Machine-learning estimates, not calculations

| crystal | symmetry | case | theory | result |
|---|---|---|---|---|
| 3C-SiC | - | N on C's site next to S on Si's site | ML-predicted HSE06 | binding energy for all-neutral constituents 1.24 eV |
| HfO2 | Pca21 | complex of one Cr atom in an interstitial position and Li at an interstitial site at nearest-neighbour separation | surrogate HSE06 | Fermi-level-dependent binding energy at the conduction band's bottom 0.32 eV |
| α-GaN | - | Ge-on-Ga substitution directly beside the Mn_Ga substitutional defect | ML-estimated HSE06 | binding energy (positive if they attract) (Ge_Ga(+1) + Mn_Ga(-1) → Ge_Ga–Mn_Ga(0)) 0.52 eV |